(10-10) NiAgP surface (P-62m) | ML-RPBE | adsorption energy of atomic hydrogen at the GGA-RPBE level -0.13 eV
Na2BaThF8 (C2) | ML-r²SCAN | ε_s 9.4
Zn3Cu3(AsO4)4 (P21/c) | ML-r²SCAN | hole effective mass 9.3 m_0
K2Rb2Al2C7 (P2_1) | ML-HSE | predicted band-gap energy 2.05 eV